Approximate values from a learned model for known or invented materials

Te₂SO₇ (space group Pmn2₁), Y_Te center
functional: ML-DD-RSH-CAM
remark: further charges may be stable
trap level Et − Ev (0/1+): 1.3 eV

Te₅₂Ge₃₃Ga₁₅ glass
functional: ML-r²SCAN
remark: a learned potential made the glass
static dielectric constant ε0: 23

LiZn₂ScO₄ (space group Pm)
functional: ML-r²SCAN
shear elastic modulus: 51 GPa

Dy₀.₆Be₀.₄O₁.₃ gate dielectric on GaN
functional: ML-r²SCAN with hybrid band edges
remark: a learned potential made the glass; this method failed a lab check; 4f levels left out
conduction-band offset ΔEc (insulator relative to the semiconductor): 1.7 eV

SrMn₂F₆ (space group P3̄1m)
functional: ML-r²SCAN+U
bulk modulus: 69 GPa

Ba2AsH10C10N5O5 (space group P-1), (001) surface, from the bulk band edges
functional: ML-r²SCAN
ionization potential (IP): 6.2 eV

ThOSe (space group P4/nmm), N_Se center
functional: ML-HSE06
remark: further charges may be stable
trap level Et − Ev (0/1+): 0.3 eV

LiCr₃C (space group P4/mmm)
functional: ML-r²SCAN
predicted band gap: 0.0 eV

Fm-3m Rh(111) on Pmn21 Ag3PSe4(010)
functional: ML-r²SCAN+rVV10
remark: this method failed a lab check
work of separation: 2.0 J/m2

Gd2Zn2O5 (space group Pna21)
functional: ML-DD-RSH-CAM with spin-orbit coupling
predicted band gap: 5.1 eV

Ir(CO₃)₂ (space group Cm)
functional: ML-r²SCAN+rVV10
ΔEf: -1.1 eV/atom

Li₃P (0001) with an α-W (100) overlayer
functional: ML-r²SCAN+rVV10
remark: this method failed a lab check
work of separation: 2.0 J/m2